Machine-learning estimates, not calculations

Q: What does surrogate HSE06 give for a defect pair of P on the Hf site and W on the Hf site (P$_\text{Hf}$–W$_\text{Hf}$) in HfO$_{2}$ [Pca2$_{1}$] (remark: shallow levels aren't counted)?
A: The (3-/4-) transition level above the valence band is 5.21 eV.

Task: estimate the ML-predicted HSE06 result for a defect pair of Hf on the Si site and H in an interstitial position (Hf$_\text{Si}$–H$_\text{i}$) in 4H-SiC.
Answer: E$_{bind}$ (positive if bound) for (Hf$_\text{Si}$–H$_\text{i}$)$^{+}$ from Hf$_\text{Si}^{0}$ + H$_\text{i}^{+}$ 0.78 eV